Estimates only: a machine-learned model predicted what each named method would give, and no value below is a calculation or measurement. Some random noise has been added.

Here the pair binding energy (neutral charge states, negative if unbound) for Ga substituting for B adjacent to the P-on-N substitution in bulk hexagonal BN is given by surrogate HSE06 as 1.59 eV.
The entry for Cl occupying one S site as a nearest neighbour of the O-on-S substitution in ZnS records the surrogate HSE06 pairing energy (isolated neutral defects minus neutral pair, positive if bound) as 0.8 eV.
Using surrogate HSE06, we find that the complex binding energy (sum of the two neutral formation energies minus that of the neutral pair) for a pair of adjacent defects in zinc-blende AlAs comprising the Ag_i defect and the Te-on-As substitution is 0.5 eV.
With surrogate HSE06, the binding energy (energy released when two neutral defects form a neutral pair) for the 1NN complex of substitutional As on the N site with Fe at an interstitial site in β-Si3N4 is 0.5 eV.
The surrogate HSE06 functional places the defect-pair binding energy for a pair of adjacent defects in SiC (P63mc) comprising a vacancy on the Si sublattice and Bi substituting for Si (remark: all defects neutral) at 2.7 eV.
The surrogate HSE06 value of the complex binding energy (sum of the two neutral formation energies minus that of the neutral pair) for the first-neighbour pair formed by one C atom in place of a host O atom and an interstitial N atom in litharge-type SnO is about 1.6 eV.
The surrogate HSE06 value of the binding energy (neutral pair relative to its separate neutral parts, positive if bound) for Cu occupying one Al site directly beside the O monovacancy in Al2O3 (C2/m) is about 5.05 eV.
The table lists the surrogate HSE06 pairwise binding energy for a complex of one Bi atom in place of a host Te atom and a single S interstitial at nearest-neighbour separation in zinc-blende ZnTe (remark: all defects neutral) as 1.0 eV.
Surrogate HSE06 predicts the complex binding energy (sum of the two neutral formation energies minus that of the neutral pair) for the 1NN complex of one Br atom in place of a host As atom with a single Fe atom replacing Al in zinc-blende AlAs to be 1.1 eV.
For ZnS (F-43m) containing Hf at an interstitial site and an extra N atom between lattice sites as nearest neighbours, we find the surrogate HSE06 pairing energy (isolated neutral defects minus neutral pair, positive if bound) to be 5.6 eV.
